Rough figures, taken from calculations and perturbed at random

c-In2O3, magnesium at an indium site next to zirconium substituting for indium by approximate HSE06 → binding energy (positive if they attract) (Mg_In(-1) + Zr_In(+1) → Mg_In–Zr_In(0)) 0.42 eV